A fitted model's guesses for real and hypothetical materials (not simulated directly).

Formula	Space group	Case	Method	Result
Ag3Mo12P	Pmmm, no. 47	-	ML-DFT (r2SCAN)	σ_abs/V for a small spherical nanoparticle in water at λ = 700–1350 nm 3.05 μm²/μm³
RhAg2Sc11Mg	P-3m1, no. 164	-	ML-DFT (r2SCAN)	elastic constant C11 109 GPa
EuH2	P63/mmc	-	ML-DFT (r2SCAN)	optical reflectivity R at 650 nm 20.7 %
K2MoO2F4	C2/m	-	ML-r2SCAN+rVV10	B 31 GPa
Rh2Ca2Si	C2/c, no. 15	-	ML-DFT (r2SCAN)	elastic constant C12 64 GPa
HfCl4	Pbca, no. 61	T = 300 K	ML-r2SCAN+rVV10	thermal-conductivity-weighted median phonon lifetime 7.8 ps
La6Hg5	Immm	-	ML-DFT (r2SCAN)	elastic constant C66 23.2 GPa
GeSi2O6	Pbcn	(310) surface	ML-DFT (r2SCAN)	estimated surface band gap 3.83 eV
NiS2O7	I4_1/a, no. 88	-	ML-r2SCAN+U	μ_0M_s 0.017 T
V2RuAu9	P4/mmm	-	ML-DFT (r2SCAN)	ħω_p (max) 3.32 eV
Mn2Fe2Ni2GaAl	P-4m2	-	ML-DFT (r2SCAN)	elastic constant C11 293 GPa
Sn2Au3Sb	C2/c, no. 15	-	ML-DFT (r2SCAN)	optical reflectivity R at 650 nm 66.9 %